Estimates for ideal, clean interfaces

crystal; functional; remark; result
Zr3O(0001) grown on NbRh3(111); ML-estimated r2SCAN+rVV10; -; work of separation per unit area 5.01 J m-2
CaSO4(001) grown on Na2PtO2(011); ML-estimated r2SCAN+rVV10; -; work of separation per unit area 0.46 J m-2
TiIr3(110) grown on NaMgF3(001); ML-estimated r2SCAN+rVV10; this method failed a lab check: work of separation; work of separation per unit area 1.37 J m-2
film of Ca(111) on tetragonal zirconia-type HfO2(101); ML-estimated r2SCAN+rVV10; this method failed a lab check: a work of adhesion's change between two substrates; interface separation energy 1.06 J m-2
Ni3Sn4(001) grown on Bi2Se3(0001); ML-estimated r2SCAN+rVV10; this method failed a lab check: work of separation; work of separation per unit area 0.63 J m-2
Au(100) grown on HfRu(100); ML-estimated r2SCAN+rVV10; -; work of separation per unit area 4.22 J m-2
P63/mmc Zr(0001) on R-3m Sr3V2O8(0001); ML-estimated r2SCAN+rVV10; this method failed a lab check: work of separation; work of separation per unit area 1.71 J m-2
TaMoN(001) grown on Hf2Ge(211); ML-estimated r2SCAN+rVV10; -; work of separation per unit area 2.34 J m-2
MgB2(0001) grown on Au(111); ML-estimated r2SCAN+rVV10; -; work of separation per unit area 2.81 J m-2
Cs2PbCl6(100) grown on Cu2ZnGeS4(001); ML-estimated r2SCAN+rVV10; -; work of separation per unit area 0.28 J m-2
hexagonal CdS(11-20) grown on ferroelectric orthorhombic HfO2(110); ML-estimated r2SCAN+rVV10; -; work of separation per unit area 0.77 J m-2
YbSi2(11-20) grown on Hf3Te2(001); ML-estimated r2SCAN+rVV10; -; work of separation per unit area 0.57 J m-2
Pnma CoB(210) on Fm-3m Rh(100); ML-estimated r2SCAN+rVV10; -; work of separation per unit area 4.63 J m-2
TmTl(111) grown on RbNdSe2(0001); ML-estimated r2SCAN+rVV10; this method failed a lab check: work of separation; work of separation per unit area 0.48 J m-2
Pnma YCuS2(100) on Fm-3m GeTe(100); ML-estimated r2SCAN+rVV10; -; work of separation per unit area 0.34 J m-2
I4/mcm Zr2Si(001) on P4/nmm AgLaOS(001); ML-estimated r2SCAN+rVV10; this method failed a lab check: work of separation; work of separation per unit area 2.47 J m-2
ThTe(111) grown on TbHg(110); ML-estimated r2SCAN+rVV10; -; work of separation per unit area 2.02 J m-2
Al(110) grown on Au(110); ML-estimated r2SCAN+rVV10; -; work of separation per unit area 3.18 J m-2
Ru(0001) grown on RbTbSe2(10-14); ML-estimated r2SCAN+rVV10; this method failed a lab check: work of separation; work of separation per unit area 1.5 J m-2
Fm-3m Rb2O(111) on F-43m BeTe(100); ML-estimated r2SCAN+rVV10; -; work of separation per unit area 0.53 J m-2
InBi(001) grown on YB12(100); ML-estimated r2SCAN+rVV10; -; work of separation per unit area 1.01 J m-2
Tm(10-10) grown on V3Sn(100); ML-estimated r2SCAN+rVV10; -; work of separation per unit area 3.04 J m-2
cubic PbTiO3(110) grown on DyCl3(010); ML-estimated r2SCAN+rVV10; -; work of separation per unit area 0.42 J m-2
IrSi(010) grown on Co2MnGa(110); ML-estimated r2SCAN+rVV10; -; work of separation per unit area 3.95 J m-2